1. LiN3Sn2 (Cmc21, #36), (310) face: ML-r2SCAN+rVV10 ionization energy 5.28 eV
2. GdVO4 (I41/amd), (100) surface: ML-r²SCAN ionization energy 7.51 eV